Rough figures, taken from calculations and perturbed at random.

For diffusion of Mo-site Ag via Mo vacancies in bcc molybdenum (Im-3m, no. 229), the highest solute-jump saddle-point energy Esp expected from approximate r²SCAN is 0.19 eV.
The binding energy between a solute atom and a vacancy (positive if favourable) for diffusion of W-site Ag via W vacancies in bcc tungsten (Im-3m, no. 229), according to approximate r²SCAN, is 0.61 eV.
System: a F atom occupying an O lattice site complexed with a Ge vacancy (FO–VGe) in alpha-quartz germanium dioxide (remark: F_O–v_Ge(-3) may not be converged; F_O–v_Ge can rearrange into a lower defect; v_Ge can rearrange into a lower defect); functional: approximate r²SCAN; pair binding energy ((F_O–V_Ge)′′′ formed from F_O′ + V_Ge′′, isolated defects minus complex): 4.10 eV.
This section concerns ML WSSe (S side down)/Cu(111), whose ideal work of separation (unrelaxed) in approximate r2SCAN+rVV10 is 0.31 J m⁻².
According to approximate HSE, the pair binding energy (neutral defects, isolated defects minus complex) for an Al atom occupying a Si lattice site complexed with an Al atom occupying a Si lattice site (AlSi–AlSi) in tetragonal hafnium silicate (HfSiO4) (I41/amd, no. 141) equals about 0.66 eV.
We report the approximate HSE06 (VASP, on a learned potential's structure, coarse mesh) GB segregation energy E_seg per defect for the Rh Σ5(210) grain boundary with S at interstitial site 1 as about -2.3 eV.
Note on PdGe on InGaP2(110) (remark: this method failed a lab check: a barrier's change between two contacts on one III–V crystal; this method failed a lab check: a barrier's change between two nitrides or other such compounds on Si or Ge): EF − Ev at the interface with approximate r2SCAN with HSE06 band edges is 0.2 eV.
Our approximate HSE estimate of the pair binding energy (EF at the CBM, isolated defects minus complex) for Al on C's site next to N on C's site in C (Fd-3m) is about 1.43 eV.
Approximate r²SCAN predicts the binding energy between a solute atom and a vacancy (positive if favourable) for Mo migration by the vacancy mechanism in W (Im-3m, bcc, on W's site, paired with a vacancy of W) to be about 0.01 eV.
The ΔE_seg (bulk Si → interface) that approximate r²SCAN assigns to a substitutional As impurity (Ge or Si site) at the Si0.5Ge0.5-on-Si(001) interface (at a coverage of 1.69 × 10¹⁴ atoms cm⁻²) (remark: the alloy is an ordered stand-in) is about 0.04 eV.
The predicted pair binding energy ((Al_Si–Si_Hf)^{×} formed from Al_Si^{×} + Si_Hf^{×}, isolated defects minus complex) for an Al atom occupying a Si lattice site complexed with antisite Si on the Hf sublattice (AlSi–SiHf) in tetragonal hafnium silicate (HfSiO4) (I41/amd, no. 141) (remark: Al_Si–Si_Hf can rearrange into a lower defect), using approximate HSE, is 0.94 eV.
Based on approximate r2SCAN (VASP, relaxed), the electron barrier height shift for B_Si at the a-Ni0.50Si0.50/Si contact (plane 2, site 2, 4 Si neighbours, sample 2) is estimated at 0.24 eV.
